Estimates for ideal, clean interfaces

InTe(110) [Fm-3m] grown on Zn2SnO4(010) [Imma] [spinel (110)] / ML-estimated r²SCAN+rVV10 (remark: this method failed a lab check: work of separation) / interfacial work of separation: 1.28 J/m2
Mg(0001) [P63/mmc] grown on Cu2MgSiSe4(110) [Pmn21] / ML-estimated r²SCAN+rVV10 (remark: this method failed a lab check: work of separation) / interfacial work of separation: 0.56 J/m2
Pd(111) [Fm-3m] grown on NiF2(101) [P42/mnm] / ML-estimated r²SCAN+rVV10 (remark: this method failed a lab check: work of separation) / interfacial work of separation: 0.91 J/m2
film of Pb(111) on Al-terminated Ta2AlC(0001) / ML-estimated r²SCAN+rVV10 (remark: this method has passed no lab check, and failed one on pairs that react) / interfacial work of separation: 1.58 J/m2
P63/mmc MnSb(10-10) on P4mm BaTiO3(100) / ML-estimated r²SCAN+rVV10 (remark: this method failed a lab check: work of separation) / interfacial work of separation: 0.62 J/m2
RuO2(110) [P42/mnm] grown on DyH2(110) [Fm-3m] / ML-estimated r²SCAN+rVV10 / interfacial work of separation: 3.4 J/m2
Cr2AlC(10-10) [P63/mmc] grown on LaGa2(10-12) [P6/mmm] / ML-estimated r²SCAN+rVV10 / interfacial work of separation: 2 J/m2
Ni2Si(100) [Pnma] grown on MgAu(110) [Pm-3m] / ML-estimated r²SCAN+rVV10 / interfacial work of separation: 2.62 J/m2
Ho2O2Se(0001) [P-3m1] grown on Ag3PS4(010) [Pmn21] / ML-estimated r²SCAN+rVV10 / interfacial work of separation: 0.57 J/m2
Nb2C(011) [Pnma] grown on NbGa3(001) [I4/mmm] / ML-estimated r²SCAN+rVV10 / interfacial work of separation: 2.98 J/m2
film of Pb(001) on MoO2(010) / ML-estimated r²SCAN+rVV10 (remark: this method has passed no lab check, and failed one on pairs that react) / interfacial work of separation: 0.63 J/m2
Pt2Si(112) [I4/mmm] grown on YGe3(010) [Cmcm] / ML-estimated r²SCAN+rVV10 / interfacial work of separation: 3.01 J/m2
YH2(110) [Fm-3m] grown on CsF(110) [Fm-3m] / ML-estimated r²SCAN+rVV10 (remark: this method failed a lab check: work of separation) / interfacial work of separation: 1 J/m2
TiTc(100) [Pm-3m] grown on PdCoO2(01-15) [R-3m] / ML-estimated r²SCAN+rVV10 / interfacial work of separation: 4.1 J/m2
AlNbO4(20-1) [C2/m] grown on MoO3(100) [Pnma] / ML-estimated r²SCAN+rVV10 / interfacial work of separation: 0.36 J/m2
I4/mmm TiGa3(112) on P3221 SiO2(10-10) / ML-estimated r²SCAN+rVV10 (remark: this method failed a lab check: work of separation) / interfacial work of separation: 2.67 J/m2
Fm-3m HgF2(110) on Pnma LaFeO3(100) / ML-estimated r²SCAN+rVV10 / interfacial work of separation: 2.03 J/m2
ZrRu(110) [Pm-3m] grown on Pd2Si(0001) [P-62m] / ML-estimated r²SCAN+rVV10 / interfacial work of separation: 3.65 J/m2
Pnma Nb2C(100) on R-3m Ba3Nb2O8(0001) / ML-estimated r²SCAN+rVV10 (remark: this method failed a lab check: work of separation) / interfacial work of separation: 1.78 J/m2
Sr4P2O(001) [I4/mmm] grown on C(110) [Fd-3m] / ML-estimated r²SCAN+rVV10 / interfacial work of separation: 1.06 J/m2
R-3m Sr3P2O8(0001) on R-3m MgB9N(0001) / ML-estimated r²SCAN+rVV10 / interfacial work of separation: 0.98 J/m2
ZrPtGe(001) [Pnma] grown on VB(111) [Cmcm] / ML-estimated r²SCAN+rVV10 / interfacial work of separation: 3.49 J/m2
Ga2AsP(100) [P-4m2] [zincblende (110)] grown on TiS3(001) [P21/m] / ML-estimated r²SCAN+rVV10 / interfacial work of separation: 0.25 J/m2
TiN(100) [Fm-3m] grown on Pt6Si5(001) [P21/m] / ML-estimated r²SCAN+rVV10 / interfacial work of separation: 1.85 J/m2
Pm-3m SrTl(110) on I-42d AgGaS2(101) / ML-estimated r²SCAN+rVV10 (remark: this method failed a lab check: work of separation) / interfacial work of separation: 1.44 J/m2
film of Al(111) on VN(001) / ML-estimated r²SCAN+rVV10 (remark: this method has passed no lab check, and failed one on pairs that react) / interfacial work of separation: 1.44 J/m2
W2C(101) [Pbcn] grown on MnPd(110) [P4/mmm] / ML-estimated r²SCAN+rVV10 / interfacial work of separation: 3.62 J/m2
Pnma MoGe2(100) on Cmcm InBr(110) / ML-estimated r²SCAN+rVV10 (remark: this method failed a lab check: work of separation) / interfacial work of separation: 0.83 J/m2
LaPd3(100) [Pm-3m] grown on MoTe2(0001) [P63/mmc] / ML-estimated r²SCAN+rVV10 (remark: this method failed a lab check: work of separation) / interfacial work of separation: 1.34 J/m2
P63mc InN(0001)B on R-3m KDyS2(0001) / ML-estimated r²SCAN+rVV10 / interfacial work of separation: 0.6 J/m2
CoGe2(110) [Cmce] grown on Cu3Sn(100) [Pmmn] / ML-estimated r²SCAN+rVV10 / interfacial work of separation: 2.31 J/m2
film of Bi(0001) on CaWO4(112) / ML-estimated r²SCAN+rVV10 (remark: this method failed a lab check: a work of adhesion's change between two substrates) / interfacial work of separation: 0.36 J/m2